Within ML-r2SCAN+rVV10 with HSE06 band edges, Fm-3m NiSi2(110) on Amm2 BaTiO3(100) (remark: this method failed a lab check) is found to have an n-type SBH of 0.3 eV. Within ML-r2SCAN+rVV10 with HSE06 band edges, Cmcm TaB(010) on I-42m NiSi3P4(100) (remark: this method failed a lab check) is found to have an n-type SBH of 0.5 eV. cubic MgSe2 (100) with a cubic VN (100) overlayer was studied in ML-r2SCAN+rVV10 with HSE06 band edges (remark: this method failed a lab check), where its n-type SBH equals 1.0 eV. Within ML-r2SCAN+rVV10 with HSE06 band edges, cubic Ge (100) with a L21 Co2FeAl (110) overlayer (remark: this method failed a lab check) is found to have an n-type SBH of 0.6 eV.